Provenance: each value below was estimated by a machine-learned model emulating the named method, and none was calculated or measured. Some random noise has been added.

Within ML-predicted HSE06, the binding energy (separated minus paired, all defects neutral) for Sn substituting for Ge immediately neighbouring the Ta-on-Ge substitution in germanium comes to about 0.21 eV.
Note that the ML-predicted HSE06 binding energy for Se substituting for Ge with a substitutional Fe atom as its nearest neighbour in Ge (remark: all defects neutral) is 1.9 eV.
Turning to an interstitial Na atom as a nearest neighbour of Te on a host lattice site in Ge (Fd-3m) (remark: all defects neutral), the ML-predicted HSE06 pair binding energy amounts to 0.38 eV.
System: a single Cr interstitial and a single Nb interstitial in adjacent positions in the Si (Fd-3m) lattice; functional: ML-predicted HSE06; pair binding energy (energy of the isolated neutral defects minus that of the neutral pair): 0.7 eV.
The short answer is that the ML-predicted HSE06 neutral-state binding energy for Au occupying one Si site adjacent to a single Ag atom replacing Ge in SiGe is 0.8 eV.
ML-predicted HSE06 | one As atom in place of a host Ge atom and one Sr atom in place of a host Ge atom on neighbouring sites in Ge | pair dissociation energy (energy needed to split the neutral pair into isolated neutral defects) | about 1.92 eV
With the ML-predicted HSE06 functional, the neutral-interstitial binding energy for interstitial H added to the vacancy-centred Bi2V cluster in Ge works out to about 1.9 eV.
For a pair of adjacent defects in SiGe, ordered as zinc blende (the real alloy is random) comprising the N-on-Si substitution and Al on the Si sublattice, the ML-predicted HSE06 defect-pair binding energy (all species neutral, positive for attraction) is 1.29 eV.
The predicted stepwise interstitial binding energy for the complex formed when the Nb interstitial joins the vacancy-dopant cluster B4V in Ge (remark: all defects neutral), using ML-predicted HSE06, is 4.8 eV.
Entry for a pair of adjacent defects in silicon comprising Al on a host lattice site and substitutional vanadium: ML-predicted HSE06 pairing energy (isolated neutral defects minus neutral pair, positive if bound) = about 0.8 eV.
For substitutional Ba on the Ge site and vanadium on a host lattice site on neighbouring sites in germanium, the binding energy (energy released when two neutral defects form a neutral pair) expected from ML-predicted HSE06 is 2.7 eV.
Entry for a single S interstitial added to the vacancy-centred Mg3V cluster in Si: ML-predicted HSE06 trapping energy (energy released when the neutral cluster binds one more neutral interstitial) = 5.1 eV.
